Estimated by a model fitted to DFT

Crystal	Space group	Case	Functional	Remark	Result
rutile TiO2	P42/mnm	vacancy of O next to interstitial Fe	ML-predicted HSE06	-	complex binding energy for neutral pair from neutral constituents (positive means attraction) 0.47 eV
TiSi2	Fddd	Au migration by the vacancy mechanism, C54, on Si's site, paired with a vacancy of Si	estimated r²SCAN	-	migration barrier 1.25 eV
β-gallium(III) oxide	C2/m	(Cu_{Ga} + Liᵢ) complex	ML-predicted HSE06	shallow levels aren't counted	(2+/1+) level relative to the valence band maximum 0.23 eV
monoclinic ZrO2	P21/c	Ga on O's site next to interstitial F	ML-predicted HSE06	shallow levels aren't counted	(2-/3-) level's depth below the conduction band minimum 0.65 eV
zinc-blende ZnS	-	diffusion of interstitial Ti, 1+ charge state	estimated HSE06	-	migration barrier 1.31 eV
monoclinic hafnia	-	diffusion of interstitial Au, 2+ charge state	ML-r²SCAN	-	migration barrier 3.24 eV
cubic calcium fluoride (CaF₂)	Fm-3m	(Ag_{Ca} + Mn_{Ca}) complex	estimated HSE06	-	complex binding energy for EF at midgap (positive means attraction) 0.22 eV
alpha-quartz silica	-	(Ga_{O} + N_{O}) complex	ML-estimated HSE06	shallow levels aren't counted	(3+/2+) level relative to the valence band maximum 0.38 eV
theta-aluminum oxide	-	(P_{Al} + Te_{O}) complex	ML-estimated HSE06	-	complex binding energy for (P_{Al}–Te_{O})⁴⁺ formed from P_{Al}²⁺ + Te_{O}²⁺ (positive means attraction) -1.01 eV
argutite (germania)	-	(Al_{Ge} + As_{O}) complex	ML-predicted HSE06	-	complex binding energy for (Al_{Ge}–As_{O})⁶⁺ formed from Al_{Ge}⁰ + As_{O}⁵⁺ + h⁺ (positive means attraction) 2.53 eV
β-Si3N4	P63/m	interstitial C next to interstitial K	ML-predicted HSE06	-	complex binding energy for neutral pair from neutral constituents (positive means attraction) 3.42 eV
ZB indium phosphide	-	(Sc_{In} + V_{In}) complex	ML-estimated HSE06	-	complex binding energy for (Sc_{In}–V_{In})⁰ formed from Sc_{In}⁰ + V_{In}⁰ (positive means attraction) 0.09 eV
hexagonal gallium nitride	-	(I_{N} + S_{N}) complex	ML-predicted HSE06	shallow levels aren't counted	(3+/1+) level relative to the valence band maximum 2.57 eV
wurtzite beryllium oxide	-	(I_{O} + N_{O}) complex	ML-HSE06	-	complex binding energy for (I_{O}–N_{O})²⁻ formed from I_{O}¹⁻ + N_{O}¹⁻ (positive means attraction) -0.21 eV
garnet YAG	-	diffusion of interstitial Pd, 2+ charge state	estimated HSE06	-	migration barrier 0.93 eV
diamond-cubic germanium	-	(P_{Ge} + Cuᵢ) complex	ML-predicted HSE06	shallow levels aren't counted	(2+/0) level relative to the valence band maximum 0.53 eV
C	Fd-3m	interstitial F next to interstitial Ni	estimated HSE06	-	complex binding energy for (Fᵢ–Niᵢ)⁰ formed from Fᵢ¹⁻ + Niᵢ¹⁺ (positive means attraction) 1.71 eV
B4 zinc oxide	-	(C_{Zn} + I_{O}) complex	ML-predicted HSE06	-	complex binding energy for (C_{Zn}–I_{O})¹⁺ formed from C_{Zn}⁰ + I_{O}¹⁺ (positive means attraction) 1.34 eV
monoclinic IGZO (InGaZnO₄)	P2/m	(P_{Ga} + Se_{O}) complex, alloy with ordered site occupancy	ML-predicted HSE06	shallow levels aren't counted	(2+/0) level relative to the valence band maximum 2.75 eV
sinoite (disilicon dinitride oxide)	-	(Ga_{Si} + Sr_{Si}) complex	ML-estimated HSE06	shallow levels aren't counted	(0/1-) level's depth below the conduction band minimum 5.25 eV
3C-silicon carbide	F-43m	(Ti_{C} + Hᵢ) complex	ML-HSE06	shallow levels aren't counted	(2+/1+) level relative to the valence band maximum 0.27 eV
bixbyite In2O3	Ia-3	N on O's site next to P on In's site	ML-predicted HSE06	shallow levels aren't counted	(3+/1+) level relative to the valence band maximum 1.28 eV
zinc-blende Si₀.₅Ge₀.₅	F-43m	B replacing Si neighboring vanadium replacing Ge, alloy with ordered site occupancy	estimated HSE06	-	complex binding energy for (B_{Si}–vanadium_{Ge})²⁻ formed from B_{Si}¹⁻ + vanadium_{Ge}¹⁻ (positive means attraction) -0.44 eV
zinc-blende cadmium telluride	-	(V_{Cd} + Mnᵢ) complex	ML-predicted HSE06	-	complex binding energy for (V_{Cd}–Mnᵢ)¹⁺ formed from V_{Cd}⁰ + Mnᵢ¹⁺ (positive means attraction) 1.14 eV
monoclinic ordered Hf₀.₅Zr₀.₅O₂	Pc	(V_{Hf} + Mnᵢ) complex, alloy with ordered site occupancy	ML-predicted HSE06	shallow levels aren't counted	(3+/2+) level relative to the valence band maximum 1.27 eV
cubic Sc2O3	Ia-3	N on O's site next to interstitial Co	ML-HSE06	shallow levels aren't counted	(1-/2-) level relative to the valence band maximum 5.5 eV
zinc-blende boron arsenide	-	diffusion of interstitial Sb, 1+ charge state	ML-predicted r²SCAN	-	migration barrier 1.62 eV
zircon-type ZrSiO₄	-	diffusion of interstitial N, 1+ charge state	ML-predicted r²SCAN	-	migration barrier 2 eV
h-BN	#194	Cu dopant on a B site adjacent to a Co interstitial defect	ML-HSE06	shallow levels aren't counted	acceptor ionization energy (0/1-) 2.56 eV
diamond cubic Si	Fd-3m	Ga on Si's site next to interstitial Cl	ML-estimated HSE06	-	complex binding energy for EF at the CBM (positive means attraction) 0.69 eV
zinc-blende ZnSe	-	diffusion of interstitial Pt, 1+ charge state	ML-predicted HSE06	-	migration barrier 0.39 eV
molybdenite (molybdenum disulphide)	P6₃/mmc	(Cu_{Mo} + Sᵢ) complex	ML-predicted HSE06	-	complex binding energy for (Cu_{Mo}–Sᵢ)⁰ formed from Cu_{Mo}⁰ + Sᵢ⁰ (positive means attraction) 2.15 eV